{"formula": "Ti-terminated TiB₂ (0001) covered by Ag (111)", "xc": "ML-r2SCAN+rVV10", "remark": "this method failed a lab check", "interfacial cleavage energy [J m-2]": 3.38}
{"formula": "NbO (110) covered by Sb (0001)", "xc": "ML-r2SCAN+rVV10", "remark": "this method failed a lab check", "interfacial cleavage energy [J m-2]": 1.79}
{"formula": "baddeleyite-type HfO₂ (111) covered by Al₃Sc (111)", "xc": "ML-r2SCAN+rVV10", "remark": "this method failed a lab check", "interfacial cleavage energy [J m-2]": 1.15}
{"formula": "MoB (110) covered by Ru (0001)", "xc": "ML-r2SCAN+rVV10", "remark": "this method failed a lab check", "interfacial cleavage energy [J m-2]": 4.65}